# Predictions of a model fitted to DFT for known or invented materials (not calculations)

ML-r²SCAN+rVV10 predicts that TiN (100)/InP (110), lattice match 2 (remark: this method failed a lab check) has a work of separation of 0.80 J/m². ML-r²SCAN+rVV10 predicts that Pt$_{2}$Si (100)/AlGaN$_{2}$ (010) [wurtzite (10-10)] (remark: this method failed a lab check) has a work of separation of 2.26 J/m². ML-r²SCAN+rVV10 predicts that HfN (100)/Cu$_{3}$VSe$_{4}$ (100) (remark: this method failed a lab check) has a work of separation of 1.46 J/m². ML-r²SCAN+rVV10 gives MnF$_{2}$ (110)/Zr$_{3}$GeO$_{8}$ (101) (remark: this method failed a lab check) a work of separation of 1.31 J/m². ML-r²SCAN+rVV10 predicts that Au (110)/GeSb$_{2}$Te$_{4}$ (0001) (remark: this method failed a lab check) has a work of separation of 0.97 J/m². ML-r²SCAN+rVV10 predicts that YCuS$_{2}$ (001)/Lu$_{2}$O$_{3}$ (100) (remark: this method failed a lab check) has a work of separation of 1.39 J/m². ML-r²SCAN+rVV10 predicts that SrSn (010)/Ru (0001) (remark: this method failed a lab check) has a work of separation of 1.95 J/m². ML-r²SCAN+rVV10 predicts that Im-3m Mo(110) on Fm-3m Rb2SnCl6(111) (remark: this method failed a lab check) has a work of separation of 1.38 J/m². ML-r²SCAN+rVV10 predicts that LaRu$_{2}$ (100)/InGaO$_{3}$ (0001) (remark: this method failed a lab check) has a work of separation of 2.85 J/m². ML-r²SCAN+rVV10 predicts that hexagonal BN (0001)/LaN (100) (remark: this method failed a lab check) has a work of separation of 0.40 J/m². ML-r²SCAN+rVV10 predicts that ThN (111)/B (10-11) (remark: this method failed a lab check) has a work of separation of 4.03 J/m². ML-r²SCAN+rVV10 gives ThGe (100)/Sr$_{2}$SnS$_{4}$ (100) (remark: this method failed a lab check) a work of separation of 0.84 J/m². ML-r²SCAN+rVV10 predicts that InGaN$_{2}$ (010) [wurtzite (10-10)]/RbMnF$_{3}$ (100) (remark: this method failed a lab check) has a work of separation of 1.42 J/m². ML-r²SCAN+rVV10 gives AgScO$_{2}$ (0001)/Nd$_{2}$O$_{3}$ (0001) (remark: this method failed a lab check) a work of separation of 1.12 J/m². ML-r²SCAN+rVV10 predicts that FeAs$_{2}$ (010)/Cu$_{2}$ZnSnS$_{4}$ (100) (remark: this method failed a lab check) has a work of separation of 1.19 J/m². ML-r²SCAN+rVV10 gives MgO (100)/ZrS$_{3}$ (001) (remark: this method failed a lab check) a work of separation of 0.36 J/m². ML-r²SCAN+rVV10 predicts that SnO$_{2}$ (100)/RbLaO$_{2}$ (10-14) (remark: this method failed a lab check) has a work of separation of 0.64 J/m². ML-r²SCAN+rVV10 predicts that CaAg (010)/TiAl (101) (remark: this method failed a lab check) has a work of separation of 1.75 J/m². ML-r²SCAN+rVV10 gives MgB$_{7}$ (010)/orthorhombic BaTiO$_{3}$ (010) (remark: this method failed a lab check) a work of separation of 2.05 J/m². ML-r²SCAN+rVV10 gives I-42m Ag2ZnSnS4(001) on Im-3 IrP3(100) (remark: this method failed a lab check) a work of separation of 0.78 J/m². ML-r²SCAN+rVV10 gives AgSbF$_{6}$ (100)/AlGaN$_{2}$ (100) [wurtzite (11-20)] (remark: this method failed a lab check) a work of separation of 1.37 J/m². ML-r²SCAN+rVV10 gives CoInAs$_{2}$ (001) [P-4m2] [zincblende (100)]/AlAs (110) (remark: this method failed a lab check) a work of separation of 0.89 J/m². ML-r²SCAN+rVV10 predicts that Pnma Ca2SiO4(100) on Pm-3m BaNbO3(100) (remark: this method failed a lab check) has a work of separation of 1.77 J/m². ML-r²SCAN+rVV10 predicts that Au (111)/SnSb$_{2}$Te$_{4}$ (0001) (remark: this method failed a lab check) has a work of separation of 0.77 J/m². ML-r²SCAN+rVV10 predicts that monoclinic Al$_{2}$O$_{3}$ (100)/NaInS$_{2}$ (10-14) (remark: this method failed a lab check) has a work of separation of 0.51 J/m². ML-r²SCAN+rVV10 gives Zn$_{3}$P$_{2}$ (001)/Sr$_{3}$BiN (110) (remark: this method failed a lab check) a work of separation of 1.21 J/m². ML-r²SCAN+rVV10 gives PdCoO$_{2}$ (0001)/NdB$_{6}$ (111) (remark: this method failed a lab check) a work of separation of 4.43 J/m². ML-r²SCAN+rVV10 gives PtSn (10-10)/cubic SrZrO$_{3}$ (100) (remark: this method failed a lab check) a work of separation of 0.98 J/m². ML-r²SCAN+rVV10 gives In (101)/W$_{5}$Si$_{3}$ (110) (remark: this method failed a lab check) a work of separation of 2.42 J/m². ML-r²SCAN+rVV10 predicts that Sr$_{3}$Ti$_{2}$O$_{7}$ (001)/LuNbO$_{4}$ (110) (remark: this method failed a lab check) has a work of separation of 1.48 J/m². ML-r²SCAN+rVV10 gives Al (111)/BaSiO$_{3}$ (001) (remark: this method failed a lab check) a work of separation of 0.67 J/m². ML-r²SCAN+rVV10 gives AlSb (110)/BeTe (110) (remark: this method failed a lab check) a work of separation of 0.81 J/m².